# ML estimates (not simulated directly)

Calculations on the ML platinum ditelluride/niobium(110) interface with ML-r²SCAN+rVV10 with HSE06 band edges (remark: this method failed a lab check) yield an electron Schottky barrier of 1.0 eV.

Calculations on S and Te on each other's sites in ordered ZnTe0.5S0.5 [R3m] (charge: 0) with ML-r2SCAN yield an antisite pair formation energy (nearby sites) of -0.3 eV.